Approximate values from a learned model for real and hypothetical materials (not first-principles results).

| Compound | Functional | Remark | Result |
|---|---|---|---|
| GaAs/Mg₀.₂₅Zn₀.₇₅Se interface (substrate: GaAs(001)) | ML-HSE06+SOC | this method failed a lab check | ΔEc (Zn₀.₇₅Mg₀.₂₅Se relative to GaAs) 0.13 eV |
| In₀.₃₇₅Ga₀.₆₂₅As₀.₁₈₇₅P₀.₈₁₂₅/GaP interface (substrate: AlP(001)) | ML-HSE06+SOC | this method failed a lab check | ΔEc (GaP relative to In₀.₃₇₅Ga₀.₆₂₅As₀.₁₈₇₅P₀.₈₁₂₅) 0.05 eV |
| InP₀.₆₂₅As₀.₃₇₅/AlSb₀.₆₂₅As₀.₃₇₅ interface (substrate: InAs(001)) | ML-HSE06+SOC | this method failed a lab check | ΔEc (AlAs₀.₃₇₅Sb₀.₆₂₅ relative to InAs₀.₃₇₅P₀.₆₂₅) 0.86 eV |
| In0.6875Al0.3125As0.5625Sb0.4375/In0.5Al0.5As0.9375Sb0.0625 on GaSb(001) | ML-HSE06+SOC | this method failed a lab check | ΔEc (In₀.₅Al₀.₅As₀.₉₃₇₅Sb₀.₀₆₂₅ relative to In₀.₆₈₇₅Al₀.₃₁₂₅As₀.₅₆₂₅Sb₀.₄₃₇₅) -0.03 eV |
| GaAs0.125P0.875/Si0.75Ge0.25 on Ge(110) | ML-HSE06+SOC | this method failed a lab check | ΔEc (Si₀.₇₅Ge₀.₂₅ relative to GaAs₀.₁₂₅P₀.₈₇₅) -0.41 eV |
| Si0.21875Ge0.78125/Si0.25Ge0.75 on Si0.75Ge0.25(001) | ML-HSE06+SOC | this method failed a lab check | ΔEc (Si₀.₂₅Ge₀.₇₅ relative to Si₀.₂₁₈₇₅Ge₀.₇₈₁₂₅) -0.01 eV |
| Ga₀.₅₆₂₅In₀.₄₃₇₅P/Zn₀.₈₁₂₅Cd₀.₁₈₇₅S₀.₅₆₂₅Te₀.₄₃₇₅ interface (substrate: GaAs(001)) | ML-HSE06+SOC | this method failed a lab check | ΔEc (Zn₀.₈₁₂₅Cd₀.₁₈₇₅S₀.₅₆₂₅Te₀.₄₃₇₅ relative to In₀.₄₃₇₅Ga₀.₅₆₂₅P) 0.07 eV |
| Si₀.₁₅₆₂₅Ge₀.₇₅Sn₀.₀₉₃₇₅/Ge interface (substrate: GaAs(001)) | ML-HSE06+SOC | this method failed a lab check | ΔEc (Ge relative to Si₀.₁₅₆₂₅Ge₀.₇₅Sn₀.₀₉₃₇₅) -0.01 eV |
| ZnS₀.₀₆₂₅Se₀.₈₇₅Te₀.₀₆₂₅/Zn₀.₁₈₇₅Mg₀.₈₁₂₅S₀.₅₆₂₅Se₀.₄₃₇₅ interface (substrate: Zn₀.₃₁₂₅Mg₀.₆₈₇₅Se(001)) | ML-HSE06+SOC | this method failed a lab check | ΔEc (Zn₀.₁₈₇₅Mg₀.₈₁₂₅S₀.₅₆₂₅Se₀.₄₃₇₅ relative to ZnS₀.₀₆₂₅Se₀.₈₇₅Te₀.₀₆₂₅) 0.44 eV |
| In₀.₂₅Ga₀.₇₅As₀.₁₈₇₅P₀.₈₁₂₅/In₀.₂₅Al₀.₇₅As₀.₅₆₂₅P₀.₄₃₇₅ interface (substrate: GaAs(001)) | ML-HSE06+SOC | this method failed a lab check | ΔEc (In₀.₂₅Al₀.₇₅As₀.₅₆₂₅P₀.₄₃₇₅ relative to In₀.₂₅Ga₀.₇₅As₀.₁₈₇₅P₀.₈₁₂₅) -0.08 eV |
| In₀.₃₇₅Ga₀.₆₂₅As₀.₇₅P₀.₂₅/GaSb₀.₆₂₅As₀.₃₇₅ interface (substrate: GaAs(001)) | ML-HSE06+SOC | this method failed a lab check | ΔEc (GaAs₀.₃₇₅Sb₀.₆₂₅ relative to In₀.₃₇₅Ga₀.₆₂₅As₀.₇₅P₀.₂₅) 0.37 eV |
| Ga₀.₅In₀.₅P/In₀.₅₆₂₅Al₀.₄₃₇₅As₀.₁₈₇₅P₀.₈₁₂₅ interface (substrate: GaAs(110)) | ML-HSE06+SOC | this method failed a lab check | ΔEc (In₀.₅₆₂₅Al₀.₄₃₇₅As₀.₁₈₇₅P₀.₈₁₂₅ relative to In₀.₅Ga₀.₅P) -0.02 eV |
| GaP₀.₃₁₂₅As₀.₆₈₇₅/Al₀.₈₇₅In₀.₁₂₅P interface (substrate: GaAs(001)) | ML-HSE06+SOC | this method failed a lab check | ΔEc (In₀.₁₂₅Al₀.₈₇₅P relative to GaAs₀.₆₈₇₅P₀.₃₁₂₅) -0.36 eV |
| In₀.₁₂₅Ga₀.₈₇₅As₀.₄₃₇₅P₀.₅₆₂₅/Ge₀.₅Si₀.₅ interface (substrate: Zn₀.₁₈₇₅Mg₀.₈₁₂₅S(001)) | ML-HSE06+SOC | this method failed a lab check | ΔEc (Si₀.₅Ge₀.₅ relative to In₀.₁₂₅Ga₀.₈₇₅As₀.₄₃₇₅P₀.₅₆₂₅) -0.28 eV |
| In₀.₉₃₇₅Ga₀.₀₆₂₅As₀.₆₈₇₅P₀.₃₁₂₅/GaSb interface (substrate: AlAs(001)) | ML-HSE06+SOC | this method failed a lab check | ΔEc (GaSb relative to In₀.₉₃₇₅Ga₀.₀₆₂₅As₀.₆₈₇₅P₀.₃₁₂₅) 0.65 eV |
| GaSb/In₀.₃₇₅Al₀.₆₂₅As₀.₅Sb₀.₅ interface (substrate: In₀.₂₅Al₀.₇₅Sb(001)) | ML-HSE06+SOC | this method failed a lab check | ΔEc (In₀.₃₇₅Al₀.₆₂₅As₀.₅Sb₀.₅ relative to GaSb) 0.20 eV |